Machine-learning estimates:

With ML-r²SCAN+U, we obtain for AlTiAg2F7 (Cmme) an average electron effective mass of 0.8 m_0. With ML-r2SCAN, we obtain for Ta4MgO11 (P6_322) an average electron effective mass of 2.8 m_0. With ML-r²SCAN+rVV10, we obtain for BiLa3O7 (Cmcm) an average electron effective mass of 0.7 m_0. With ML-r²SCAN+rVV10, we obtain for CdSbI (P321) an average electron effective mass of 0.27 m_0. Calculations on C12H12N2OS (P4mm) with ML-r²SCAN+rVV10 yield an average electron effective mass of 4 m_0. Calculations on Sn2ULi3S6 (C2/m) with ML-r2SCAN yield an average electron effective mass of 11 m_0. With ML-r2SCAN, we obtain for SnBa2GeN4 (P2) an average electron effective mass of 0.3 m_0. With ML-r2SCAN, we obtain for Rb3IrC6N6 (P2_1) an average electron effective mass of 7 m_0. Calculations on Ag7HfLa14Cs7O30 (C2) with ML-r2SCAN yield an average electron effective mass of 1.1 m_0. With ML-r2SCAN, we obtain for PbNaIO6 (P312) an average electron effective mass of 0.5 m_0. Calculations on WK2I4Cl2 (C2/m) with ML-r²SCAN+U+rVV10 yield an average electron effective mass of 3 m_0. With ML-r2SCAN, we obtain for Sc2Gd2NiO7 (I4/mmm) an average electron effective mass of 1.7 m_0. With ML-r2SCAN, we obtain for AlSiPo (R-3m) an average electron effective mass of 0.5 m_0. Calculations on MnBiSO6 (P4_2nm) with ML-r²SCAN+U yield an average electron effective mass of 2.5 m_0. With ML-r²SCAN+rVV10, we obtain for CoC2Se2O6F6 (P-1) an average electron effective mass of 11 m_0. Calculations on N15H10BrClO3S (P-1) with ML-r²SCAN+rVV10 yield an average electron effective mass of 14 m_0. Calculations on Na4AlNbO6 (C2) with ML-r2SCAN yield an average electron effective mass of 3 m_0. Calculations on WTaCuO7 (P-31m) with ML-r2SCAN yield an average electron effective mass of 3 m_0. Calculations on Li6NaRbSi8O20 (P2/m) with ML-r²SCAN+rVV10 yield an average electron effective mass of 0.6 m_0. Calculations on GaCu5O4 (P2_1/c) with ML-r2SCAN yield an average electron effective mass of 1.0 m_0. With ML-r²SCAN+rVV10, we obtain for Na2PbSnCl6 (Pc) an average electron effective mass of 1.1 m_0. Calculations on InBa2SbTe5 (Cmc2_1) with ML-r²SCAN+rVV10 yield an average electron effective mass of 0.25 m_0. Calculations on Ti6RaTe11 (Cmc2_1) with ML-r²SCAN+U yield an average electron effective mass of 2.1 m_0. With ML-r²SCAN+U, we obtain for V2Co3O8 (I-4) an average electron effective mass of 6 m_0. Calculations on Sc3Si6N11 (P4bm) with ML-r²SCAN+rVV10 yield an average electron effective mass of 3 m_0. With ML-r²SCAN+rVV10, we obtain for SnHgK2Te2Se2 (Fmm2) an average electron effective mass of 0.3 m_0. Calculations on YbBaCl4 (P2/m) with ML-r²SCAN+rVV10 yield an average electron effective mass of 0.6 m_0. Calculations on Bi2S2ICl (Pmm2) with ML-r²SCAN+rVV10 yield an average electron effective mass of 0.3 m_0. Calculations on Mn3CoNa2O8 (R-3m) with ML-r²SCAN+U yield an average electron effective mass of 1.8 m_0. With ML-r²SCAN+U, we obtain for Cu5Mn2V4O18H2 (P-1) an average electron effective mass of 12 m_0. Calculations on Y2MnO4 (Cmce) with ML-r²SCAN+U yield an average electron effective mass of 0.6 m_0. Calculations on CrV3O9 (C2/c) with ML-r2SCAN yield an average electron effective mass of 2.5 m_0.